Estimated by a model fitted to DFT

Formula; Space group; System; Theory; Remark; Result
aluminum nitride; -; (Ni_i + Li_Al) complex; ML-predicted HSE06; -; binding energy for Li_Al (q = -2) + Ni_i (q = +1) -> (Li_Al-Ni_i) (q = -1) (isolated defects minus complex) 2.12 eV
ZrSiO4; I41/amd; Cu on Zr's site next to interstitial Cr; ML-HSE06; shallow levels aren't counted; charge-state transition level (+/2+) referenced to the VBM 0.83 eV
polar orthorhombic hafnium oxide; Pca2_1; (W_Hf + Sc_Hf) complex; ML-estimated HSE06; shallow levels aren't counted; charge-state transition level (7−/5−) referenced to the VBM 5.92 eV
magnesium oxide; -; (Ti_Mg + Sn_Mg) complex; surrogate HSE06; -; binding energy for Sn_Mg (q = +1) + Ti_Mg (q = +1) -> (Sn_Mg-Ti_Mg) (q = +2) (isolated defects minus complex) -0.01 eV
gallium nitride; -; (v_Ga + Mg_Ga) complex; ML-predicted HSE06; -; binding energy for Mg_Ga (q = 0) + v_Ga (q = +1) -> (Mg_Ga-v_Ga) (q = +1) (isolated defects minus complex) 1.01 eV
AlAs; F-43m; Ge migration by the interstitial mechanism, zinc-blende, charge +2; ML-predicted r²SCAN; -; migration barrier 1.32 eV
rutile germanium dioxide; -; (Cl_i + C_O) complex; ML-HSE06; shallow levels aren't counted; charge-state transition level (−/0) referenced to the VBM 2.46 eV
monoclinic alumina; C2/m; diffusion of oxygen-site selenium via oxygen vacancies, θ-phase, doubly positive; ML-predicted r²SCAN; -; migration barrier 2.6 eV
BN; F-43m; C on N's site next to Mg on B's site; estimated HSE06; -; binding energy for C_N (q = -1) + Mg_B (q = -1) -> (C_N-Mg_B) (q = -2) (isolated defects minus complex) -1.83 eV
beta-Ga2O3; C2/m; K on Ga's site next to a vacancy of Ga; estimated HSE06; shallow levels aren't counted; charge-state transition level (5−/4−) referenced to the VBM 2.96 eV
trigonal silica; P3_221; diffusion of interstitial carbon, α-quartz, doubly positive; ML-predicted r²SCAN; -; migration barrier 1.93 eV
zinc oxide; -; diffusion of zinc-site nickel via zinc vacancies, singly negative; ML-predicted r²SCAN; -; migration barrier 1.03 eV
monoclinic ZrO2; P21/c; Si on Zr's site next to interstitial C; ML-HSE06; -; binding energy for Fermi energy at the conduction band edge (isolated defects minus complex) 0.78 eV
rhombohedral perovskite lanthanum aluminate; -; (Sb_La + N_O) complex; ML-predicted HSE06; shallow levels aren't counted; charge-state transition level (5+/6+) referenced to the VBM 0.01 eV
diamond (carbon); -; (N_i + S_C) complex; estimated HSE06; -; binding energy for neutral defects (isolated defects minus complex) 3.67 eV
cubic boron arsenide; F-43m; (Ga_As + C_B) complex; surrogate HSE06; shallow levels aren't counted; charge-state transition level (−/0) referenced to the VBM 0.59 eV